At the ML-r2SCAN+rVV10 level, P63mc ZnO(0001)A on Pnma Ca2Si(011), fit 2 (remark: this method failed a lab check) shows a work of separation (WoS) of 2.6 J m⁻².
According to ML-r2SCAN+rVV10, ZnGa2O4(111) on top of PtAl(110) (remark: this method failed a lab check) has a work of separation (WoS) of 3.3 J m⁻².